single-layer HfSe₂ in contact with Ni(111) | ML-r2SCAN+rVV10 with HSE06 band edges (remark: this method failed a lab check) | Schottky barrier height for electrons: 0.23 eV
single-layer MoSSe (S side down) in contact with Y(101̄0) | ML-r2SCAN+rVV10 with HSE06 band edges (remark: this method failed a lab check) | Schottky barrier height for electrons: 0.73 eV
single-layer GaSe in contact with Bi(011̄2) | ML-r2SCAN+rVV10 with HSE06 band edges (remark: this method failed a lab check) | Schottky barrier height for electrons: 0.80 eV
single-layer GaSe in contact with PtTe₂ | ML-r2SCAN+rVV10 with HSE06 band edges (remark: this method failed a lab check) | Schottky barrier height for electrons: 0.98 eV
monolayer Bi2Se3 on ZrSiS | ML-r2SCAN+rVV10 with HSE06 band edges (remark: this method failed a lab check) | Schottky barrier height for electrons: -0.51 eV
single-layer antimonene in contact with Pt₃Sn(111) | ML-r2SCAN+rVV10 with HSE06 band edges (remark: this method failed a lab check) | Schottky barrier height for electrons: 0.82 eV
monolayer WSSe (S side down) on TiN(110) | ML-r2SCAN+rVV10 with HSE06 band edges (remark: this method failed a lab check) | Schottky barrier height for electrons: 0.30 eV
monolayer GaS on ZrC(100) | ML-r2SCAN+rVV10 with HSE06 band edges (remark: this method failed a lab check) | Schottky barrier height for electrons: 0.35 eV
single-layer SnSe₂ in contact with Co(101̄0) | ML-r2SCAN+rVV10 with HSE06 band edges (remark: this method failed a lab check) | Schottky barrier height for electrons: 0.33 eV
single-layer Bi₂Se₃ in contact with Au(100) | ML-r2SCAN+rVV10 with HSE06 band edges (remark: this method failed a lab check) | Schottky barrier height for electrons: -0.71 eV
single-layer BiOCl in contact with PdBi₂ | ML-r2SCAN+rVV10 with HSE06 band edges (remark: this method failed a lab check) | Schottky barrier height for electrons: -0.34 eV
single-layer PtTe₂ in contact with PdTe₂ | ML-r2SCAN+rVV10 with HSE06 band edges (remark: this method failed a lab check) | Schottky barrier height for electrons: 0.67 eV
single-layer HfS₂ in contact with IrTe₂ | ML-r2SCAN+rVV10 with HSE06 band edges (remark: this method failed a lab check) | Schottky barrier height for electrons: 0.31 eV
single-layer InSe in contact with TiC(100) | ML-r2SCAN+rVV10 with HSE06 band edges (remark: this method failed a lab check) | Schottky barrier height for electrons: 0.49 eV
single-layer PtS₂ in contact with Co(101̄0) | ML-r2SCAN+rVV10 with HSE06 band edges (remark: this method failed a lab check) | Schottky barrier height for electrons: 1.31 eV
single-layer GaTe in contact with Pb(100) | ML-r2SCAN+rVV10 with HSE06 band edges (remark: this method failed a lab check) | Schottky barrier height for electrons: 0.49 eV
single-layer ZrSe₃ in contact with Cu(111) | ML-r2SCAN+rVV10 with HSE06 band edges (remark: this method failed a lab check) | Schottky barrier height for electrons: 0.25 eV
single-layer BiOI in contact with Cd(0001) | ML-r2SCAN+rVV10 with HSE06 band edges (remark: this method failed a lab check) | Schottky barrier height for electrons: -0.49 eV
monolayer antimonene on Ru(10-10) | ML-r2SCAN+rVV10 with HSE06 band edges (remark: this method failed a lab check) | Schottky barrier height for electrons: 0.96 eV
single-layer MoTe₂ in contact with NbS₂ | ML-r2SCAN+rVV10 with HSE06 band edges (remark: this method failed a lab check) | Schottky barrier height for electrons: 1.41 eV
single-layer h-BN in contact with TaC(100) | ML-r2SCAN+rVV10 with HSE06 band edges (remark: this method failed a lab check) | Schottky barrier height for electrons: 2.00 eV
single-layer α-In₂Se₃ (tetrahedral In down) in contact with Ru(0001) | ML-r2SCAN+rVV10 with HSE06 band edges (remark: this method failed a lab check) | Schottky barrier height for electrons: 0.15 eV
single-layer GeSe in contact with AuIn₂(111) | ML-r2SCAN+rVV10 with HSE06 band edges (remark: this method failed a lab check) | Schottky barrier height for electrons: 0.81 eV
single-layer α-In₂Se₃ (tetrahedral In down) in contact with In(001) | ML-r2SCAN+rVV10 with HSE06 band edges (remark: this method failed a lab check) | Schottky barrier height for electrons: 0.15 eV